compound, symmetry, functional, result
Hf₅Nb₃Ta₆Zr₁₀, "R3̄m, rhombohedral", ML-r2SCAN, bulk modulus B 121 GPa
BaSrCaWO6, P-1, ML-r2SCAN, hole effective mass m_h* 4.7 mₑ